Approximate values from a learned model for possibly hypothetical materials (not first-principles results).

ML-r2SCAN run on tetragonal Sc4Ru3Ir [I4/mmm] finished: interband ε2 (1 eV) = 5.0
ML-r2SCAN run on Ti4GaAuN2 [P-6m2] finished: interband ε2 (1 eV) = 44